| crystal | symmetry | theory | −Re(ε)/Im(ε) at a wavelength of 633 nm |
|---|---|---|---|
| AlRh5Mg2B2 | P4/mbm | ML-r2SCAN | 0.04 |
| Zn3Cu2Ta | P4/mmm | ML-r2SCAN | 0.50 |
| AuRh6Mg | Fd-3m | ML-r2SCAN | 1.15 |
| CaCu3Sn2 | C2/m | ML-r2SCAN | 0.19 |
| PtAlIr | P4/nmm | ML-r2SCAN+rVV10 | 0.24 |
| Mg2Mn6In4Ag3P12 | P-42m | ML-r2SCAN | 0.03 |
| AuPt9HgAg18Zn | P4/nmm | ML-r2SCAN | 0.69 |
| Al4Ta15Zr5 | R-3m | ML-r2SCAN | 0.11 |
| RbKAu2Te2 | P-3m1 | ML-r2SCAN | 0.00 |
| IrRh4Au4 | I4/mmm | ML-r2SCAN | 0.80 |
| SrMg5Au2 | Immm | ML-r2SCAN | 1.23 |
| Au3Pt | R-3m | ML-r2SCAN | 0.78 |
| Ni5ScSb | P4/mmm | ML-r2SCAN | 0.44 |
| CuRhZr | Fddd | ML-r2SCAN | 0.00 |
| Ba4Ge6Sb4Pd13Pt | Pmmn | ML-r2SCAN | 0.25 |
| PtAg4Zn4 | I4/mmm | ML-r2SCAN | 1.63 |
| Au7Pd6Ag4Li2 | P-6m2 | ML-r2SCAN | 0.49 |
| Sb8Te | P-3m1 | ML-r2SCAN+rVV10 | 0.49 |
| Pd2K2Si | Fdd2 | ML-r2SCAN | 0.33 |
| GaIr2Ti2 | Immm | ML-r2SCAN | 0.00 |
| Rh3Cu2In6Cr4Ca6 | C2/m | ML-r2SCAN | 0.27 |
| Zn3Pd2Nd | P6/mmm | ML-r2SCAN | 1.10 |
| InAg4Y5 | P4/mmm | ML-r2SCAN | 0.24 |
| Ta7Pt | R-3m | ML-r2SCAN | 0.30 |